Estimates, from a fitted model

For each compound: ML-estimated elastic stiffness constant C11 [GPa]; ML-estimated shear modulus [GPa]; ML-estimated melting temperature [kelvins]; ML-estimated bulk modulus [GPa]
B₃Ba₃Ge₅ | 101, 32, 1296, 54
Ti-In compound TiIn₂ | 140, 46, 1288, 82
Re-V compound Re₀.₆₁V₀.₃₉ | 477, 130, 2486, 305
Na3AgI4 | 23.8, 6.3, 712, 16.0
F₁₂SeSnSr | 35.4, 11, 488, 21.7
europium titanium niobium oxide EuTi₀.₈₈Nb₀.₁₂O₃ | 309, 90, 2092, 180
cesium iridium fluoride Cs₅Ir₂F₁₃ | 37.3, 11, 843, 21.9
RbSbF4 (I41/a) | 33.4, 9, 616, 16.1
magnesium copper fluoride Mg₂CuF₆ (No. 139) | 144, 47, 1366, 88
V5SiGe2 (I4/mcm) | 347, 110, 2019, 177
samarium palladium copper silicide SmPdCu₄Si₂ (No. 166) | 193, 57, 1367, 125
magnesium arsenide MgAs | 95, 31, 1315, 54
Ti-Fe-Rh compound TiFeRh | 256, 64, 1585, 192
NbSSc | 211, 66, 2106, 132
Al-Co-Rh-W compound Al₀.₈Co₆.₂₇Rh₀.₀₅W₀.₈₈ (No. 221) | 271, 100, 1553, 208
Rb2YbAsAu | 43.4, 12, 1034, 22.6
Si2Sn | 123, 46, 1093, 74
MnSiPd2 | 170, 39, 1466, 152
dysprosium tungsten oxide Dy₆WO₁₂ (No. 148) | 247, 73, 2349, 158
Sr0.03Ba0.97O | 123, 36, 2155, 74
Mg-Hf compound Mg₀.₉₄Hf₀.₀₆ | 71, 23, 892, 40.5
Nb-Pt-W compound NbPtW | 445, 110, 2396, 289
Ta-W compound Ta₀.₆₉W₀.₃₁ | 330, 80, 3091, 229
cadmium phosphide CdP | 105, 30, 1019, 66
sodium praseodymium selenide NaPrSe₂ | 80, 23, 1627, 38.1
Ga-Re compound Ga₀.₇₇Re₀.₂₃ | 197, 72, 1295, 111
Te7Mo3 | 122, 26, 1346, 36.1
niobium germanide Nb₁.₈Ge₂.₂ (No. 223) | 300, 100, 1810, 170
hafnium chloride HfCl₁₂ | 15.0, 4.5, 331, 8.5
Ba₃O₇PSb | 88, 26, 1487, 56
ClLiO₆Rh₂ | 127, 30, 956, 63
potassium magnesium zinc fluoride K₃Mg₂Zn₅F₁₇ | 117, 33, 1118, 66